Values estimated by a neural network for possibly hypothetical materials.

We ran ML-r2SCAN on a (001)-oriented surface of HfAl3 (#12) and found that its work function is 4.33 eV. We ran ML-r2SCAN+rVV10 on glassy Si0.87Al0.13O0.755N0.786 (remark: a learned potential made the glass) and found that its Young's modulus is 170 GPa. We ran ML-r2SCAN on TaPd on amorphous SiO2 (remark: a learned potential made the glass; this method failed a lab check) and found that its effective work function is 4.36 eV. We ran ML-r2SCAN+U and HSE06 on ZnNiHf2O6 (#15) and found that its static dielectric constant is 14.3. When Mg2Co2Sn (#127) is calculated with ML-r2SCAN, the shear modulus is 44.4 GPa. When hydrogen in platinum at 500 K is calculated with ML-r2SCAN, the free energy of segregation to grain boundaries is -0.15 eV. When the P_I defect in LaH2I (#164) is calculated with an ML model of the study of a defect (r2SCAN+rVV10, against HSE06's band edges, with one trapped carrier's self-interaction removed) (remark: further charges may be stable), the defect's formation energy in mid-gap, under the growth that favours it is 3.70 eV. We ran ML-HSE06 with spin–orbit coupling on GaAs/Hg0.125Mg0.875S on GaAs(001) (remark: this method failed a lab check) and found that its electron barrier from the first layer into the second is 0.03 eV. When a (10-12)-oriented surface of Ti27N28 (#164) is calculated with ML-r2SCAN+rVV10, the surface energy is 2.29 J/m2. When the (10-10) surface of La3Zn3Hf2SbO14 (P321) (from the bulk band edges) is calculated with ML-r2SCAN, the ionization energy is 6.34 eV. When a (150)-oriented surface of ZrAuZn2 (#63) is calculated with ML-r2SCAN, the work function is 4.17 eV. When I41/amd Sn(100) on R-3m CuInO2(01-12) is calculated with ML-r2SCAN+rVV10 (remark: this method failed a lab check), the work of separation is 0.80 J/m². We ran ML-r2SCAN on Y2InFe3Sb6O18 (#2) and found that its mean lattice thermal conductivity with one isotope of each element at 300 K by the Boltzmann equation in r2SCAN is 2.27 W/(m K). When glassy (MgO)0.56(Al2O3)0.19(SiO2)0.25 is calculated with ML-r2SCAN (remark: a learned potential made the glass), the formation energy is -2.98 eV/atom. We ran ML-r2SCAN with HSE06's shift on a-Ga-Sr-Pb-O (cation ratio Ga:Sr:Pb = 72:16:12) (remark: a learned potential made the glass; this method failed a lab check) and found that its estimated Tauc gap is 3.48 eV. When In2IrO5 (#10) is calculated with ML-HSE06, the estimated band gap is 0.87 eV. When N on Se's site in PtGeSe (Pca21) (in the growth that favours it most) is calculated with ML-r2SCAN with HSE06 band edges (remark: further charges may be stable), the formation energy with Fermi level in mid gap is 3.99 eV. We ran ML-r2SCAN on Mg15Ga2Se11S7 (#156) and found that its electronic permittivity by r2SCAN is 4.54. When NiZn3O4 (Cm) is calculated with ML-B3LYP, the electronic permittivity is 4.06. When a (011)-oriented surface of C18H17FO2S (#2) (from the bulk band edges) is calculated with ML-HSE06, the ionization energy is 5.95 eV. When Cu2In3Ga9 (C2/m) is calculated with ML-r2SCAN, the formation energy is 0.06 eV/atom. We ran ML-r2SCAN on Ga and Cu on each other's sites in Cu3Ga (Pm-3m) (charge: 0) and found that its energy to exchange two nearby atoms is 0.46 eV. We ran ML-r2SCAN on YB12 in contact with Ge(001) and found that its interface energy is 1.55 J/m². When glassy (Al2O3)0.471(TiO2)0.294(BaO)0.235 is calculated with ML-r2SCAN+rVV10 (remark: a learned potential made the glass), the density is 3.69 g/cm³.